## Ca2RhIr3Mn4 (space group P-4m2)
ML-r²SCAN results
predicted bandgap: 0.00 eV

## Fe4O9 (space group Pnma)
ML-r²SCAN results
predicted bandgap: 0.10 eV

## Yb2OS2 (space group P2_1/c)
ML-r²SCAN results
predicted bandgap: 0.00 eV

## PbCrO(BO3) (space group Pnma)
ML-r2SCAN+rVV10 results
predicted bandgap: 2.21 eV

## Ca4NpN4 (space group C2/m)
ML-r²SCAN results
predicted bandgap: 0.14 eV

## BaCa2V2O8 (space group P1)
ML-r2SCAN+U results
predicted bandgap: 4.07 eV

## Ru4Ag (space group P-3m1)
ML-r²SCAN results
predicted bandgap: 0.00 eV

## LiMnAl3Si3O12 (space group P-3)
ML-r²SCAN results
predicted bandgap: 3.23 eV